Machine-learning estimates for real and hypothetical materials (not first-principles results).

Calculations on a Li atom occupying a Mg lattice site (Li_Mg) in MgTe2O5 (No. 60) with an ML model of the study of a defect (r²SCAN+rVV10, against HSE06's band edges) (remark: further charges may be stable) yield an E_form (mid-gap Fermi level, growth conditions favoring the defect) of -0.29 eV.